# Estimates from a network trained on simulations for real and hypothetical materials (not first-principles results)

ML-HSE gives the tin tungsten oxide Sn$_{5}$W$_{8}$O$_{22}$ (No. 176) an estimated VBM–CBM gap of 2.41 eV. ML-HSE06+D3 predicts that InBiS3 (P-31m) has an estimated VBM–CBM gap of 1.71 eV. ML-HSE predicts that NiBe$_{16}$Sn$_{8}$Ge$_{7}$As$_{32}$ (No. 3) has an estimated VBM–CBM gap of 0.42 eV. ML-HSE predicts that Mn(PS$_{4}$)F (No. 2) has an estimated VBM–CBM gap of 1.89 eV. ML-evGW0 gives BeSc$_{4}$Hf(PO$_{4}$)$_{6}$ (No. 8) an estimated VBM–CBM gap of 8.32 eV. ML-HSE gives MgSiTeO$_{6}$ (No. 163) an estimated VBM–CBM gap of 5.35 eV. ML-HSE gives Cs$_{11}$Ga$_{27}$As$_{23}$P$_{3}$ (No. 167) an estimated VBM–CBM gap of 0.75 eV. ML-HSE gives the calcium yttrium gallium oxide Ca$_{4}$YGa$_{3}$O$_{10}$ (No. 14) an estimated VBM–CBM gap of 5.13 eV. ML-HSE predicts that the Sr-Th-Mg-Bi compound Sr$_{2}$ThMg$_{2}$Bi$_{4}$ (No. 12) has an estimated VBM–CBM gap of 0.09 eV. ML-HSE predicts that the cesium cerium indium chloride CsCeIn$_{2}$Cl$_{6}$ (No. 146) has an estimated VBM–CBM gap of 4.15 eV. ML-HSE predicts that ZnBr2 (Cmc21) has an estimated VBM–CBM gap of 4.55 eV. ML-HSE gives the potassium bismuth oxide K$_{3}$BiO$_{3}$ (No. 136) an estimated VBM–CBM gap of 3.97 eV.